Ga<sub>8</sub>In<sub>3</sub>Pd<sub>3</sub>Si<sub>4</sub> (P4/mmm, #123) / ML-r2SCAN meta-GGA / plasma energy: 4.82 eV
BAu4 (P-6m2) / ML-r2SCAN meta-GGA / plasma energy: 5.85 eV
Y8Te (P-62m) / ML-r2SCAN meta-GGA / plasma energy: 1.69 eV
MnSc<sub>2</sub>Se<sub>6</sub>Sr<sub>3</sub> (C2/m, #12) / ML-r2SCAN+rVV10 / plasma energy: 1.97 eV
CaGa<sub>3</sub>Rh<sub>2</sub> (P6/mmm, #191) / ML-r2SCAN meta-GGA / plasma energy: 4.65 eV
CaNa<sub>2</sub>Sn<sub>12</sub>Sr (R-3m, #166) / ML-r2SCAN meta-GGA / plasma energy: 2.96 eV
TaVGeN (P-6m2) / ML-r2SCAN meta-GGA / plasma energy: 4.17 eV
KRh<sub>14</sub>Te<sub>2</sub> (P4/mmm, #123) / ML-r2SCAN meta-GGA / plasma energy: 3.87 eV